{"compound": "Y6B20C3Cl3F27", "space_group": "P-1, No. 2", "method": "ML-r2SCAN+rVV10 shifted to the HSE06 gap", "refractive index at 589 nm": 1.83}
{"compound": "LuLaO3", "space_group": "R3c, No. 161", "method": "ML-r2SCAN shifted to the HSE06 gap", "refractive index at 589 nm": 2.02}
{"compound": "Mn2Pb7Si6O21", "space_group": "P-1, No. 2", "method": "ML-r2SCAN shifted to the HSE06 gap", "refractive index at 589 nm": 2.00}
{"compound": "PbPtO2", "space_group": "Imma", "method": "ML-r2SCAN shifted to the HSE06 gap+SOC", "refractive index at 589 nm": 3.43}
{"compound": "Y2Tl3SbTe6", "space_group": "C2/m, No. 12", "method": "ML-r2SCAN+rVV10 shifted to the HSE06 gap", "refractive index at 589 nm": 4.93}
{"compound": "C22H24N2B6S", "space_group": "P1", "method": "ML-r2SCAN+rVV10 shifted to the HSE06 gap", "refractive index at 589 nm": 1.97}
{"compound": "Ca3ScCd12Co9O31", "space_group": "C2/m", "method": "ML-r2SCAN+U shifted to the HSE06 gap", "refractive index at 589 nm": 2.54}
{"compound": "Pb3Se2Cl2", "space_group": "C2/m, No. 12", "method": "ML-r2SCAN+rVV10 shifted to the HSE06 gap", "refractive index at 589 nm": 3.35}
{"compound": "NaSrHPO4F", "space_group": "Pnma, No. 62", "method": "ML-r2SCAN+rVV10 shifted to the HSE06 gap", "refractive index at 589 nm": 1.56}
{"compound": "NbMg2N3", "space_group": "Cmc21, No. 36", "method": "ML-r2SCAN shifted to the HSE06 gap", "refractive index at 589 nm": 2.37}
{"compound": "Bi2YO4Cl", "space_group": "P4/mmm, No. 123", "method": "ML-r2SCAN shifted to the HSE06 gap", "refractive index at 589 nm": 2.31}
{"compound": "LiTlIn2Se4", "space_group": "I-4", "method": "ML-r2SCAN+rVV10 shifted to the HSE06 gap", "refractive index at 589 nm": 2.97}